According to ML-DFT-r2SCAN, YZn$_3$Cu$_2$NiAg$_6$ (Pm) has a reflectivity (633 nm) of 72.5 %.
According to ML-r2SCAN+rVV10, ZrAs$_2$Se$_7$ (Fddd) has a universal anisotropic index of 2.00.
At the ML-DFT-r2SCAN level, Mg$_2$LaSbO$_6$ (R$\bar{3}$) shows an electron effective mass m$_e$* along the c direction of 0.57 mₑ.
According to ML-r2SCAN + spin-orbit coupling, CaNpCl6 (I41/amd) has an α (VB spin splitting) of 0.0000 eV Å.
According to ML-r2SCAN+rVV10 and r2SCAN, Zn$_5$Hg$_2$Te$_5$Se$_2$ (P6$_3$mc) has a maximum longitudinal g coefficient of 14 mV m/N.
At the ML-DFT-r2SCAN level, the (0001) NiIrAsO$_6$ surface (P$\bar{3}$1c) shows a mean in-plane tensile surface stress of -2.12 N/m.
At the ML-DFT-r2SCAN level, Ti3Mn8In (Cm) shows a transverse speed of sound of 3.40 km s⁻¹.
According to ML-r2SCAN+rVV10, IS$_5$ (C2/c) has a magnetic moment per atom of 0.000 Bohr magnetons per atom.
According to ML-DFT-HSE06, AlCrYO$_6$ (P4$_2$nm) has an electronic polarizability of 14.1 Å³ per formula unit.
According to ML-DFT-r2SCAN, K3Ti(O2)2F3 (Cmcm) has an elastic modulus of 48.9 GPa.
At the ML-DFT-r2SCAN level, CuMnInTe$_3$ (R3) (at 300 K) shows a frequency at 50% cumulative lattice thermal conductivity of 25.1 1/cm.
According to ML-r2SCAN+rVV10, C$_{26}$H$_{24}$Br$_2$NiN$_4$O$_8$ (P$\bar{1}$) has a magnetic moment per atom of 0.033 Bohr magnetons per atom.
At the ML-DFT-r2SCAN level, Ba$_4$PtGa$_3$ (Pmm2) shows a cohesive energy of 3.36 eV atom⁻¹.
At the ML-r2SCAN + spin-orbit coupling level, Y$_2$Si$_3$S$_5$O$_4$ (P4/nmm) shows a spin-splitting parameter α of the conduction band of 0.0000 eV Å.
At the ML-DFT-r2SCAN level, Tl5Al7O7 (P3m1) shows a D$_{calc}$ of 6.61 g/cm³.
According to ML-DFT-r2SCAN, Sr3Ce2PuN6 (C2/m) has a cohesive energy of 5.14 eV atom⁻¹.